Calculated results with some random noise added

According to approximate HSE06, Si on Ga's site next to a vacancy of Ga in beta-Ga2O3 in C2/m (remark: Si_Ga–v_Ga can rearrange into a lower defect; v_Ga can rearrange into a lower defect) has an Eb for (Si_{Ga}–V_{Ga})²⁻ from Si_{Ga}¹⁺ + V_{Ga}³⁻ (positive means attraction) of 1.6 eV.